# Output of a DFT surrogate

We ran ML-DFT (r2SCAN) on a single Te ↔ Mg site swap in CaMgTe2O7 [Ama2] (charge: 0) and found that its energy to exchange two nearby atoms is 2.8 eV. We ran ML-r²SCAN+rVV10 on Y and Bi on each other's sites in YBiPdSe3 [Cmcm] (charge: 0) and found that its energy to exchange two nearby atoms is 0.5 eV. We ran ML-DFT (r2SCAN) on a single Dy ↔ Te site swap in Dy2TeO6 [P212121] (charge: 0) and found that its energy to exchange two nearby atoms is 4.0 eV. When a single Ga ↔ Ag site swap in Sm4AgGa12 [Im-3m] (charge: 0) is calculated with ML-DFT (r2SCAN), the energy to exchange two nearby atoms is 0.5 eV. When a single B ↔ Ta site swap in TaB2 [P6/mmm] (charge: 0) is calculated with ML-DFT (r2SCAN), the energy to exchange two nearby atoms is 8.6 eV. When a single Rh ↔ Y site swap in LiRhY4S8 [Cm] (charge: 0) is calculated with ML-DFT (r2SCAN), the energy to exchange two nearby atoms is 1.8 eV. When Sn and Zr on each other's sites in LaZrSn [P4/nmm] (charge: 0) is calculated with ML-DFT (r2SCAN), the energy to exchange two nearby atoms is 2.3 eV. We ran ML-DFT (r2SCAN) on a single Sn ↔ Ti site swap in TiSnP2 [I-42d] (charge: 0) and found that its energy to exchange two nearby atoms is 1.5 eV. We ran ML-DFT (r2SCAN) on a single Fe ↔ Bi site swap in Fe3Bi2 [R-3m] (charge: 0) and found that its energy to exchange two nearby atoms is 2.4 eV. We ran ML-DFT (r2SCAN) on a single Ba ↔ Te site swap in Ba2TeO5 [Pnma] (charge: 0) and found that its energy to exchange two nearby atoms is 6.7 eV. When a single Sr ↔ Ta site swap in Sr5Ta4O15 [P-3m1] (charge: 0) is calculated with ML-DFT (r2SCAN), the energy to exchange two nearby atoms is 4.1 eV. We ran ML-r²SCAN+U on a single Cr ↔ Mn site swap in Ca2MnCrO6 [P-1] (charge: 0) and found that its energy to exchange two nearby atoms is -0.1 eV. When Al and Ti on each other's sites in AlTi7N8 [Fm-3m] (charge: 0) is calculated with ML-DFT (r2SCAN), the energy to exchange two nearby atoms is -0.5 eV. We ran ML-DFT (r2SCAN) on Pd and Zn on each other's sites in Ba2Zn4GaPd3 [Cmc21] (charge: 0) and found that its energy to exchange two nearby atoms is 0.3 eV. We ran ML-DFT (r2SCAN) on a single Mg ↔ Sc site swap in Sc2Mg3Cu2 [Cmmm] (charge: 0) and found that its energy to exchange two nearby atoms is 0.7 eV. We ran ML-DFT (r2SCAN) on a single Ta ↔ Hf site swap in Hf7TaC8 [Immm] (charge: 0) and found that its energy to exchange two nearby atoms is 0.0 eV. When a single Sr ↔ Ge site swap in LaSrGe3 [I4mm] (charge: 0) is calculated with ML-DFT (r2SCAN), the energy to exchange two nearby atoms is 2.6 eV. When Pd and Sc on each other's sites in Sc6Pd5Zn [Cmmm] (charge: 0) is calculated with ML-DFT (r2SCAN), the energy to exchange two nearby atoms is 1.7 eV. We ran ML-DFT (r2SCAN) on Si and Zn on each other's sites in Sr2ZnSi2O7 [P-421m] (charge: 0) and found that its energy to exchange two nearby atoms is 1.9 eV. We ran ML-DFT (r2SCAN) on a single Mg ↔ Sc site swap in Y2ScMgO [P4/mmm] (charge: 0) and found that its energy to exchange two nearby atoms is 0.8 eV. We ran ML-DFT (r2SCAN) on Hf and Te on each other's sites in Hf2Te [P63/mmc] (charge: 0) and found that its energy to exchange two nearby atoms is 4.5 eV. When a single Zn ↔ Sn site swap in ZnSn(BO3)2 [R-3] (charge: 0) is calculated with ML-DFT (r2SCAN), the energy to exchange two nearby atoms is 1.5 eV. We ran ML-DFT (r2SCAN) on a single Zr ↔ Hf site swap in Hf2ZrNbN [P4/mmm] (charge: 0) and found that its energy to exchange two nearby atoms is 0.1 eV. When Mn and Mg on each other's sites in MgMn2O4 [P-3m1] (charge: 0) is calculated with ML-r²SCAN+U, the energy to exchange two nearby atoms is 0.8 eV.